Learned estimates of DFT results for real and hypothetical materials (not first-principles results):

The Ag_Sr defect in tetragonal Sr2GaTaO6 (I4/m, tetragonal) was studied in ML-r2SCAN with HSE06 band edges (remark: further charges may be stable), where its (0/-) acceptor level above the valence band equals 1.40 eV.
trigonal K2Sc6Te9 (P-31m, trigonal) was studied in ML-r2SCAN meta-GGA, where its incompressibility equals 31.9 GPa.
Within ML-r2SCAN and HSE06, PuNpBr6 (P63/m) is found to have a low-frequency dielectric constant of 9.6.
Within ML-r2SCAN meta-GGA, the Va_Cr[0] defect in tetragonal Sr3Sc2Cr2As2O5 (I4/mmm, tetragonal) (in the chromium-rich limit) is found to have an energy of formation of 1.25 eV.